Machine-learning estimates (not first-principles results)

With ML-r2SCAN, we obtain for ThCo12Re6 (P-6) (remark: without LO-TO splitting) an ω_max(Γ) of 331 cm-1. Calculations on H2HgSnSe2S2 (P-421m) with ML-r2SCAN+rVV10 (remark: without LO-TO splitting) yield an ω_max(Γ) of 2109 cm-1. Calculations on Ni9V2O12 (R-3m) with ML-r2SCAN+U (remark: without LO-TO splitting) yield an ω_max(Γ) of 639 cm-1. With ML-r2SCAN, we obtain for Mn2ZrSe4 (Cm) (remark: without LO-TO splitting) an ω_max(Γ) of 248 cm-1. Calculations on Mg5Si4O13 (R-3) with ML-HSE06 (remark: without LO-TO splitting) yield an ω_max(Γ) of 1032 cm-1. With ML-HSE06, we obtain for SrAgO2 (C2/m) (remark: without LO-TO splitting) an ω_max(Γ) of 548 cm-1. Calculations on Sr6Mn3FeO14 (Amm2) with ML-r2SCAN+U (remark: without LO-TO splitting) yield an ω_max(Γ) of 693 cm-1. Calculations on Ba4InTaO8 (Cmmm) with ML-r2SCAN (remark: without LO-TO splitting) yield an ω_max(Γ) of 772 cm-1. Calculations on Ca3Si2As4 (P2) with ML-r2SCANh (remark: without LO-TO splitting) yield an ω_max(Γ) of 481 cm-1. Calculations on ZnCdRh4Se8 (Fd-3m) with ML-r2SCAN (remark: without LO-TO splitting) yield an ω_max(Γ) of 269 cm-1. Calculations on N2O4 (nitrogen tetroxide) (Im-3) with ML-r2SCAN+U (remark: without LO-TO splitting) yield an ω_max(Γ) of 1790 cm-1. Calculations on Mn12PN3ClO3 (R-3) with ML-r2SCAN (remark: without LO-TO splitting) yield an ω_max(Γ) of 611 cm-1. Calculations on CsRuClO6 (C2) with ML-r2SCAN (remark: without LO-TO splitting) yield an ω_max(Γ) of 976 cm-1. Calculations on Fe3Si2 (I-43m) with ML-r2SCAN (remark: without LO-TO splitting) yield an ω_max(Γ) of 443 cm-1. With ML-r2SCAN+U, we obtain for Ni3FeSe4 (P-43m) (remark: without LO-TO splitting) an ω_max(Γ) of 284 cm-1. With ML-r2SCAN, we obtain for Ta5Se8 (C2/m) (remark: without LO-TO splitting) an ω_max(Γ) of 279 cm-1. With ML-r2SCAN, we obtain for Ca8PtGe15O40 (P2) (remark: without LO-TO splitting) an ω_max(Γ) of 854 cm-1. With ML-r2SCAN, we obtain for MgSbO4·H2O (P-1) (remark: without LO-TO splitting) an ω_max(Γ) of 3775 cm-1. Calculations on KMnO4 (potassium manganate(VII)) (Pnma) with ML-r2SCAN (remark: without LO-TO splitting) yield an ω_max(Γ) of 1031 cm-1. With ML-r2SCAN+rVV10, we obtain for GeSe (germanium monoselenide) (P63/m) (remark: without LO-TO splitting) an ω_max(Γ) of 249 cm-1. Calculations on CoFe3IrS13 (R3c) with ML-r2SCAN (remark: without LO-TO splitting) yield an ω_max(Γ) of 470 cm-1. With ML-r2SCAN+rVV10, we obtain for Cs2KSb (P63/mmc) (remark: without LO-TO splitting) an ω_max(Γ) of 115 cm-1. With ML-r2SCAN, we obtain for LuBiS3 (Pnma) (remark: without LO-TO splitting) an ω_max(Γ) of 313 cm-1. Calculations on KZnAlS3 (Cc) with ML-r2SCAN (remark: without LO-TO splitting) yield an ω_max(Γ) of 485 cm-1.